Surrogate-model predictions

According to ML-estimated r2SCAN+rVV10, RuGe(110) with a Zr3GeO8(001) overlayer has a work of separation of 0.8 J m⁻².
At the ML-estimated r2SCAN+rVV10 level, Mo2N(100) with a Sc(0001) overlayer (remark: this method has passed no lab check, and failed one on pairs that react) shows a work of separation of 3.89 J m⁻².
At the ML-estimated r2SCAN+rVV10 level, cubic TaN(100) with a Ta2Te3(20-1) overlayer shows a work of separation of 1.11 J m⁻².
At the ML-estimated r2SCAN+rVV10 level, FeSi(110) with a RuO2(100) overlayer (remark: this method failed a lab check: work of separation) shows a work of separation of 3.93 J m⁻².
According to ML-estimated r2SCAN+rVV10, ZrPtGe(001) with a bcc W(111) overlayer has a work of separation of 4.21 J m⁻².
At the ML-estimated r2SCAN+rVV10 level, ZrTe3(001) with a LaCu2(10-10) overlayer shows a work of separation of 1.77 J m⁻².
At the ML-estimated r2SCAN+rVV10 level, SrCl2(110) with a Rb2SnCl6(100) overlayer shows a work of separation of 0.25 J m⁻².
According to ML-estimated r2SCAN+rVV10, Mg2Sn(110) with a Ni(100) overlayer (remark: this method failed a lab check: work of separation) has a work of separation of 2.53 J m⁻².
According to ML-estimated r2SCAN+rVV10, orthorhombic BaTiO3(100) with a SrMg(110) overlayer (remark: this method failed a lab check: work of separation) has a work of separation of 1.81 J m⁻².
According to ML-estimated r2SCAN+rVV10, Sr4As2O(001) with a Ni2B(110) overlayer (remark: this method failed a lab check: work of separation) has a work of separation of 1.64 J m⁻².
At the ML-estimated r2SCAN+rVV10 level, CuSbS2(001) with a Ru2Si(100) overlayer (remark: this method failed a lab check: work of separation) shows a work of separation of 2.77 J m⁻².
According to ML-estimated r2SCAN+rVV10, Im-3m Mo(110) on Im-3m Cr(110) has a work of separation of 4.66 J m⁻².